Properties predicted by machine learning for known or invented materials

Compound, Space group, Functional, Remark, Result
Li4Mg12GaAg3Pt8, Pmm2, ML-r2SCAN, -, elastic constant C44 43.9 GPa
PdSeS, P21, ML-r2SCAN with spin–orbit coupling, -, spin-splitting energy ΔE (CB) 13.7 meV
SiP6H12C6S3, P-1, ML-r2SCAN+rVV10 shifted to the HSE06 gap, -, direct optical absorption onset E_onset at 10 μm⁻¹ 4.39 eV
Hf8C4N3, C2/m, ML-r2SCAN, "probably metallic, and in good metals electrons carry most of the heat", theoretical minimum κL 1.35 W/mK